Neural-network predictions for real and hypothetical materials:

[an ML model of a dielectric-dependent hybrid with spin–orbit coupling] junction between BaTi0.75Hf0.25O3 and NaSbO3, strained to SrTiO3 (001) (remark: this method failed a lab check): valence band offset ΔEv (positive if lower in NaSbO3) = 0.86 eV
[ML-r2SCAN meta-GGA] WRh3 on diamond(111): specific interfacial energy = 3.80 J m-2
[ML-r2SCAN+rVV10] La4Bi2N [No. 139]: elastic shear modulus = 29.6 GPa
[an ML model of a dielectric-dependent hybrid with spin–orbit coupling] BiGaO3/Ba0.5Ca0.5TiO3 on La0.5Bi0.5InO3(001) (remark: this method failed a lab check): valence band offset ΔEv (positive if lower in Ba0.5Ca0.5TiO3) = 0.54 eV
[ML-r2SCAN with hybrid band edges] amorphous Zn1O0.86N0.1 on GaSb (remark: a learned potential made the glass; this method failed a lab check): electron tunneling barrier = -0.23 eV
[ML-r2SCAN meta-GGA] H15C9SN7 [No. 78]: ε∞ = 2.70
[ML-r2SCAN meta-GGA] CdCu4TiO(PO4)4 [P4212]: formation enthalpy = -1.99 eV atom⁻¹
[ML-r2SCAN meta-GGA] Co4NdO8 [P-1]: formation enthalpy = -1.66 eV atom⁻¹
[ML-r2SCAN meta-GGA] amorphous Ti83La17 oxide (remark: a learned potential made the glass): dielectric constant κ (static) = 30.6
[ML-r2SCAN and HSE06] ZnZrO3 [No. 12]: static dielectric constant κ = 15.6
[ML-r2SCAN+rVV10 with HSE06 band edges] Re(0001) on Sr2TiO4(001) (K2NiF4 structure): ΦBn = 0.31 eV
[ML-r2SCAN meta-GGA] Zn16Ru3O20 [Immm]: formation enthalpy = -1.39 eV atom⁻¹
[ML-r2SCAN with HSE06's shift] amorphous ZrO2–Ta2O5–Lu2O3 (67.5 mol% ZrO2, 27.2 mol% Ta2O5, 5.3 mol% Lu2O3) (remark: a learned potential made the glass; this method failed a lab check): estimated Tauc optical gap = 4.84 eV
[ML-r2SCAN+rVV10] TlBiPo2 [No. 166]: estimated band-gap energy = 0.15 eV
[ML-r2SCAN+rVV10 with HSE06 band edges] monolayer TiS3 on Pt(100) (remark: this method failed a lab check): ΦBn = 0.18 eV
[ML-r2SCAN meta-GGA] CaCu4Al8 [I4/mmm]: elastic shear modulus = 75 GPa
[ML-r2SCAN meta-GGA] HfNb2Ge2 [R-3m], (0001) surface: workfunction = 3.66 eV
[ML-r2SCAN+rVV10] V6GaAl [Pm-3]: estimated band-gap energy = 0.00 eV
[an ML model of a dielectric-dependent hybrid with spin–orbit coupling] junction between β-Al0.5In0.25Ga1.25O3 and β-In0.25Al0.75LaO3, strained to β-Al0.25Ga1.75O3 (010) (remark: this method failed a lab check): valence band offset ΔEv (positive if lower in β-Al0.75In0.25LaO3) = 0.02 eV
[ML-r2SCAN+rVV10] K3Ba2NpS6 [C2/m]: hole effective mass = 10.6 m₀
[ML-r2SCAN meta-GGA] Er4Zr3O12 [No. 2] (remark: without LO-TO splitting): maximum zone-center phonon frequency (no LO-TO splitting) = 718 cm⁻¹
[ML-r2SCAN+rVV10 with HSE06 band edges] InGaP2 (001) (P-4m2) [zincblende (100)] covered by Nb6C5 (11-1) (C2/m) (remark: this method failed a lab check): ΦBn = 0.90 eV
[ML-r2SCAN meta-GGA] Mg9In14SnS32 [C2/m], (100) surface: specific surface energy = 0.46 J m-2
[ML-r2SCAN+rVV10] Zn(0001) on HfN(110) (rock salt structure) (remark: this method failed a lab check): work of separation W_sep = 2.46 J m-2
[ML-r2SCAN meta-GGA] Li13Cu4MgB15Se7S25 [No. 1]: estimated band-gap energy = 2.43 eV
[an ML model of a dielectric-dependent hybrid with spin–orbit coupling] junction between KSb0.5Ta0.5O3 and SrGe0.75Ti0.25O3, strained to PrScO3 (001) (remark: this method failed a lab check): valence band offset ΔEv (positive if lower in SrTi0.25Ge0.75O3) = -0.69 eV
[ML-r2SCAN+rVV10 with HSE06 band edges] P42/mnm RuO2(101) on F-43m AlSb(111)B, fit 3 (remark: this method failed a lab check): ΦBn = 1.20 eV
[ML-r2SCAN meta-GGA] Fe4AgRh3 [No. 12]: bulk modulus B0 = 183 GPa
[ML-HSE06 hybrid DFT] amorphous Ge36Sb17Te47 (remark: a learned potential made the glass): estimated electronic gap not counting tail states = 1.19 eV
[ML-r2SCAN+rVV10] NaF (100) (Fm-3m) with a ZrRh3 (111) (Pm-3m) overlayer (remark: this method failed a lab check): work of separation W_sep = 0.60 J m-2
[ML-r2SCAN+U and HSE06] BiNi2BAs2O10 [P21/m]: static dielectric constant κ = 12.1
[ML-r2SCAN+rVV10 with HSE06 band edges] 1L TiS3/Ir (100) interface (remark: this method failed a lab check): ΦBn = 0.07 eV